A fitted model's guesses for real and hypothetical materials (not simulated directly).

Q: What does ML-r2SCAN meta-GGA give for orthorhombic InTlPt2 in Pmmn, orthorhombic?
A: The product of electrical resistivity ρ and carrier mean free path λ is 13.2 ×10⁻¹⁶ Ω m².

Q: What does ML-r2SCAN+rVV10 give for melt-quenched amorphous GeSbTeSe (atomic ratio Ge:Sb:Te:Se = 61:19:15:5) (remark: a learned potential made the glass)?
A: The mean bond distance is 2.597 Å.

Task: estimate the ML-r2SCAN meta-GGA result for cubic Fe4Se in Pm-3m, cubic.
Answer: bare Drude plasma energy 4.04 eV

Task: estimate the ML-HSE06 hybrid DFT result for the (0 1 -1) facet of triclinic Bi10In7ScDyBrO28 in P1, triclinic (from the bulk band edges) (remark: 4f levels left out).
Answer: electron affinity (EA) 2.38 eV

Task: estimate the ML-r2SCAN+rVV10 result for triclinic ZnTa4Ba3RbK3S16 in P-1, triclinic.
Answer: energy separation ΔE to the next valence band 0.005 eV

Q: What does ML-r2SCAN+rVV10 shifted to the HSE06 gap give for tetragonal ZnMgCsFrSb2 in P4mm, tetragonal?
A: The RI at 589 nm (polarization ⊥ c) is 3.52.

Task: estimate the ML-r2SCAN meta-GGA result for CaPd6N2 in R3.
Answer: bare Drude plasma energy 2.67 eV

Q: What does ML-r2SCAN+rVV10 give for R-3m As(0001) on R-3 ZnPdF6(0001)?
A: The interfacial dipole is -3.94 eV.